None of the values below was calculated or measured; each is a machine-learned estimate of what the named method would yield. Some random noise has been added.

When the complex formed by interstitial lithium and interstitial manganese in zinc blende Si0.5Ge0.5 (an ordered alloy) is treated with estimated HSE06, the binding energy (positive if bound) for neutral pair from neutral constituents is about 1.0 eV.
The estimated HSE06 association energy for neutral defects (isolated defects minus complex) for the Fe-Ta pair (Fe_Ge–Ta_Ge) in diamond-cubic germanium is 1.8 eV.
Using estimated HSE06, we find that the binding energy (positive if they attract) (between neutral defects) for the Ca–La complex (Ca<sub>Si</sub>–La<sub>Ge</sub>) in zinc-blende Si<sub>0.5</sub>Ge<sub>0.5</sub> (ordered alloy structure) is about 2.3 eV.
In this work, the total complex binding energy (summed formation energies of the neutral constituents minus that of the neutral cluster) for a complex of one vacancy and two As and two Se on adjoining lattice sites in diamond-cubic Ge (Fd-3m) at the estimated HSE06 level is about 7.54 eV.
The estimated HSE06 number for the complex binding energy (neutral pair from neutral constituents, positive = bound) of the (Li_Ge–Sc_Si) defect complex in zinc-blende Si0.5Ge0.5 (an ordered alloy) is 3.1 eV.
For the Pd_i-Nb_Si complex in zinc-blende SiGe (an ordered alloy), the pair binding energy for neutral defects (> 0 is attractive) expected from estimated HSE06 is about 0.8 eV.
Method: estimated HSE06; property: pair binding energy (neutral defects, > 0 is attractive); structure: Sc on Si's site next to interstitial Cu in diamond cubic Si (Fd-3m); value: 2.7 eV.
The estimated HSE06 value of the total vacancy-dopant binding energy for the SbAsV cluster in diamond-cubic Ge (Fd-3m) (remark: all defects neutral) is 3.2 eV.
For a single Zn interstitial attached to the vacancy-centred Te2V cluster in Ge (germanium) (remark: all defects neutral), estimated HSE06 gives the interstitial trapping energy as 3.2 eV.
Modelling the palladium–palladium complex (Pd_i–Pd_i) in zinc-blende SiGe (chemically ordered alloy) with estimated HSE06, one finds that the binding energy E_b (neutral defects, energy released on pairing) is about 0.97 eV.
Turning to La on Ge's site next to interstitial S in zinc-blende SiGe (F-43m, an ordered alloy), the estimated HSE06 binding energy for neutral pair from neutral constituents (energy released on pairing) amounts to about 2.2 eV.
[estimated HSE06] The binding energy (positive if they attract) (between neutral defects) for Hf on Si's site next to interstitial Au in diamond cubic Si (Fd-3m) is about 2.51 eV.
This section concerns V_{Si}–Feᵢ in zinc-blende SiGe (ordered alloy phase), whose association energy (neutral defects, energy released on pairing) in estimated HSE06 is 3.1 eV.
With the estimated HSE06 functional, the neutral-interstitial binding energy for the defect in diamond cubic silicon (Fd$\bar{3}$m) made by adding a single Li interstitial to the dopant-decorated vacancy Bi3V works out to 1.06 eV.
